These calculated values have been blurred a little, so none is exact.

Note that the approximate HSE06 complex binding energy for neutral pair from neutral constituents (energy released on pairing) for Nb_Ti-V_Ti in tetragonal strontium titanium oxide (I4/mcm) (remark: sensitive to the host's soft mode; the perfect host can distort, which the reference lacks; the host may rearrange around Nb_Ti–v_Ti(0); Nb_Ti–v_Ti can rearrange into a lower defect; the host may rearrange around v_Ti(0); v_Ti can rearrange into a lower defect) is about 2.0 eV.
The complex binding energy for neutral pair from neutral constituents (energy released on pairing) obtained with approximate HSE06 for B_Al-Ca_Al in AlN (aluminium nitride) is about 0.86 eV.
The approximate HSE06 functional places the complex binding energy for neutral pair from neutral constituents (energy released on pairing) for Al_Ga-Fe_Ga in GaN (gallium(III) nitride) at about -0.34 eV.
The complex binding energy for neutral pair from neutral constituents (energy released on pairing) for P_In-Se_P in InP (indium(III) phosphide), according to approximate HSE06, is 1.0 eV.
According to approximate HSE06, the complex binding energy for neutral pair from neutral constituents (energy released on pairing) for C_Ge-Sn_Ge in Ge (germanium) equals about 0.4 eV.
Note on As_N-Si_Ga in GaN (gallium(III) nitride): complex binding energy for neutral pair from neutral constituents (energy released on pairing) with approximate HSE06 is -0.8 eV.
